Estimates, from a fitted model

# ML-estimated elastic modulus [GPa]; ML-estimated formation energy [eV/atom]; ML-estimated volume per atom [Å³]; ML-estimated Knoop hardness [GPa]
Ti3Si0.69Ge0.31C2 is 320 -0.90 12.06 3.51
Sc₂Ge₂O₇ is 190 -2.87 12.13 9.5
SbBe5 is 190 0.03 11.57 10.3
LaAl₀.₂Ni₄.₈ is 160 -0.28 14.42 5.3
Ti₂KS is 72 -0.90 21.8 2.50
PrTeGe is 90 -1.21 26.7 3.40
Nb₆Ru (R-3) is 180 -0.14 17.30 3.74
Ni₀.₆Cu₀.₄ is 190 -0.02 11.22 2.64
MgMnAg₂ is 75 -0.10 17.32 1.58
Si₂Mo₄As₆O₂₅ is 66 -1.85 13.67 4.09
Ta₆SnPbC₄ is 260 -0.51 14.14 6.5
Cr₂BS is 270 -0.54 11.01 9.3
SrAl0.67Ga0.33Si is 90 -0.48 24.5 4.21
Ca₃WN₄ is 110 -1.18 16.14 6.5
Hf₀.₇Nb₀.₃N₀.₉₈ is 410 -1.74 11.28 20.6
Na₀.₉₈₅Ru₀.₀₅Fe₀.₉₅As is 72 -0.39 18.37 3.36
Tb₀.₇₅Gd₀.₂₅Fe₂Ge₂ is 140 -0.52 16.61 4.73
Zr3Si0.12Sn0.88C2 is 250 -0.97 15.95 4.30
Sm₂SrFe₂O₇ is 190 -2.90 12.56 7.7
Er₀.₆₆₇Tm₀.₀₆₆₇Yb₀.₆₀₀₃Lu₀.₆₆₇Si₂O₇ is 190 -3.54 12.61 10.7
Ce₂TlCo₂ is 74 -0.31 21.6 3.47
Nb₀.₉₂P₀.₀₈S₀.₈₁O₀.₁₃ is 180 -1.27 16.58 7.4
Dy₂As₇Ru₁₂ is 220 -0.46 15.30 7.1
Ta0.06V0.94C is 460 -0.56 9.41 31.2